Estimates, from a fitted model

# ML-estimated band-gap energy [eV]; ML-estimated rigidity modulus [GPa]; ML-estimated Debye temperature [K]; ML-estimated volume modulus [GPa]
Rb2HgGe3Se8 is 2.15 11 150 19.4
YCoSO is 1.00 43 320 94
Na2ZnSnSe4 (I-42m) is 2.08 12 190 25.5
K2CaC5N8 is 4.70 16 360 34.8
lead strontium sulfide Pb0.89Sr0.11S is 0.98 28 200 50
zinc beryllium telluride Zn0.98Be0.02Te is 2.35 24 230 51
LaIO3 is 3.40 32 270 73
Ag2SrCl4 is 4.04 10 180 33.5
WS1.91Se0.09 is 2.04 43 260 58
thallium iron oxide Tl0.4Fe1.6O3 is 1.85 59 450 176
Ba2Y3Ga7Te3O26 is 4.15 53 420 128
NiSn2N2 is 0.56 47 310 84
potassium rubidium cadmium phosphide K0.9Rb0.1Cd4P3 (No. 166) is 1.11 21 220 43.8
niobium indium tungsten sulfide Nb2In2WS11 is 1.59 19 230 32.3
Ta0.33Hf0.5N0.5O1.67 is 2.91 80 400 177
indium gallium bismuth sulfide In2Ga3Bi3S12 is 1.76 20 230 34.8